Surrogate-model predictions

At the ML-estimated HSE06 level, interstitial Cl next to interstitial H in 3C-SiC shows a binding energy (positive if they attract) (Cl_i(+1) + H_i(-1) → Cl_i–H_i(0)) of 1.53 eV.
At the ML-predicted r2SCAN level, interstitially diffusing Ga with charge +1 in ZrO2 [P42/nmc] (tetragonal) shows a hopping barrier for long-range diffusion of 1.58 eV.
At the ML-estimated HSE06 level, F replacing an O atom next to Te in place of one O atom in beta-Ga2O3 [C2/m] shows an energy gain upon F_O(+1) + Te_O(+2) → F_O–Te_O(+3) of -0.34 eV.
According to surrogate HSE06, the P_O-Cl_i pair in α-Al2O3 (remark: shallow levels aren't counted) has a (-1/-2) level measured from the valence band maximum of 5.19 eV.